Estimates, from a fitted model

# ML-estimated band gap [electronvolts]; ML-estimated formation energy [eV/atom]
Na2HgGe0.05Sn1.95S6: 2.60 -0.70
Co0.5Ni0.5TiO3: 2.26 -2.48
PCu0.4Ag2.6S4: 2.33 -0.30
ordered KSe0.5S1.5: 2.27 -0.83
KSmSiS4: 3.44 -1.66
Ti0.25Zr0.75SnSe3 (space group Pnma): 0.85 -1.03
Nd0.1La4.9MgRe3O16 (space group P-1): 0.69 -2.95
Rb6Ho21S34Cl: 2.44 -2.26
KNbO2: 1.90 -2.39
V2S5 (vanadium pentasulfide): 0.79 -0.83
Pb2MnReO6: 0.79 -1.61
CsCd3.25Zn0.75Bi5Se12: 1.02 -0.52
ZnBiSClO5: 3.93 -1.51
Al0.47In0.53P: 2.30 -0.52
Zn0.85Cu0.15O: 2.82 -1.65
Y3AlS6: 3.09 -2.13
FeC4N0.97F0.03O5: 4.01 -0.89
KSn(NO2)3: 3.31 -0.73
Li2HgSe2O6: 4.01 -1.29
Co2Os1.8Bi0.2O7: 0.42 -1.24
Rb2P4Zn4O15: 5.95 -2.43
Lu0.79Tm0.21SbO4 (space group I41/amd): 4.21 -2.65
FeLiSe2: 0.64 -0.76
Sr2H2S2O9: 7.62 -2.19
Hg0.95Mg0.05Te: 0.18 -0.20
MnSiC2: 1.27 0.01
Cs1.98K0.02TeCl6: 2.83 -1.48
Ba3Ge(SbS4)2: 1.96 -1.29
CsSmCdS3: 3.11 -1.67
CeV2Bi0.92La0.08O8: 1.77 -2.64
GdAlSe2.4O0.6: 2.36 -1.97
PAgTe2O7: 3.68 -1.44